InKH₃ (P4₁2₁2) by ML-DD-r2SCANH with spin-orbit coupling => difference between the lowest direct and fundamental band gaps (E_dir − Eg) in DD-r2SCANH 0.169 eV
CdHg₂MgSe₄ (I4̄2m) by ML-DD-r2SCANH with spin-orbit coupling => difference between the lowest direct and fundamental band gaps (E_dir − Eg) in DD-r2SCANH 0.000 eV
V₄Ti₂O₉ (P3̄c1) by ML-DD-r2SCANH with spin-orbit coupling => difference between the lowest direct and fundamental band gaps (E_dir − Eg) in DD-r2SCANH 0.049 eV
Zr2RuO6 (I4/mmm) by ML-DD-r2SCANH with spin-orbit coupling => difference between the lowest direct and fundamental band gaps (E_dir − Eg) in DD-r2SCANH 0.264 eV
GaGeTaO₆ (P4₂nm) by ML-DD-r2SCANH with spin-orbit coupling => difference between the lowest direct and fundamental band gaps (E_dir − Eg) in DD-r2SCANH 0.006 eV
BaI₂O₆ (Cmcm) by ML-DD-r2SCANH with spin-orbit coupling => difference between the lowest direct and fundamental band gaps (E_dir − Eg) in DD-r2SCANH 0.078 eV
BaVO₆P (P2₁/c) by ML-DD-r2SCANH with spin-orbit coupling => difference between the lowest direct and fundamental band gaps (E_dir − Eg) in DD-r2SCANH 0.019 eV
Cs2NaAcH6 (Fm-3m) by ML-DD-r2SCANH with spin-orbit coupling => difference between the lowest direct and fundamental band gaps (E_dir − Eg) in DD-r2SCANH 0.118 eV
Hf₃Sr₂O₈ (C2/m) by ML-DD-r2SCANH with spin-orbit coupling => difference between the lowest direct and fundamental band gaps (E_dir − Eg) in DD-r2SCANH 0.154 eV
AgYBaS₃ (P2₁/m) by ML-DD-r2SCANH with spin-orbit coupling => difference between the lowest direct and fundamental band gaps (E_dir − Eg) in DD-r2SCANH 0.031 eV
CuTiN₂O₈ (P1̄) by ML-DD-r2SCANH with spin-orbit coupling => difference between the lowest direct and fundamental band gaps (E_dir − Eg) in DD-r2SCANH 0.066 eV
AuLiSe₂Cl₆ (Pa3̄) by ML-DD-r2SCANH with spin-orbit coupling => difference between the lowest direct and fundamental band gaps (E_dir − Eg) in DD-r2SCANH 0.016 eV
TiHgC₃O₉ (R3̄) by ML-DD-r2SCANH with spin-orbit coupling => difference between the lowest direct and fundamental band gaps (E_dir − Eg) in DD-r2SCANH 0.088 eV
Ag₂NO₂Br (Pbca) by ML-DD-r2SCANH with spin-orbit coupling => difference between the lowest direct and fundamental band gaps (E_dir − Eg) in DD-r2SCANH 0.039 eV
TiAlYZnO₆ (Pc) by ML-DD-r2SCANH with spin-orbit coupling => difference between the lowest direct and fundamental band gaps (E_dir − Eg) in DD-r2SCANH 0.031 eV
Na₄VSiAg₃Te₈ (P1) by ML-DD-r2SCANH with spin-orbit coupling => difference between the lowest direct and fundamental band gaps (E_dir − Eg) in DD-r2SCANH 0.049 eV
Pb₇Sb₂F₂₀ (P1̄) by ML-DD-r2SCANH with spin-orbit coupling => difference between the lowest direct and fundamental band gaps (E_dir − Eg) in DD-r2SCANH 0.043 eV
SnNa₂As₂S₆ (P3̄) by ML-DD-r2SCANH with spin-orbit coupling => difference between the lowest direct and fundamental band gaps (E_dir − Eg) in DD-r2SCANH 0.272 eV
Mo₂CdNb₂Li₂O₈ (P1̄) by ML-DD-r2SCANH with spin-orbit coupling => difference between the lowest direct and fundamental band gaps (E_dir − Eg) in DD-r2SCANH 0.086 eV
Rb2SrF4 (Cmce) by ML-DD-r2SCANH with spin-orbit coupling => difference between the lowest direct and fundamental band gaps (E_dir − Eg) in DD-r2SCANH 0.011 eV
Sn₂Na₂O₃ (I2₁3) by ML-DD-r2SCANH with spin-orbit coupling => difference between the lowest direct and fundamental band gaps (E_dir − Eg) in DD-r2SCANH 0.009 eV
Sr5OS4 (R-3m) by ML-DD-r2SCANH with spin-orbit coupling => difference between the lowest direct and fundamental band gaps (E_dir − Eg) in DD-r2SCANH 0.262 eV
Zn₂Rb₂PO (P1̄) by ML-DD-r2SCANH with spin-orbit coupling => difference between the lowest direct and fundamental band gaps (E_dir − Eg) in DD-r2SCANH 0.048 eV
GaCdAgS₃ (C222₁) by ML-DD-r2SCANH with spin-orbit coupling => difference between the lowest direct and fundamental band gaps (E_dir − Eg) in DD-r2SCANH 0.003 eV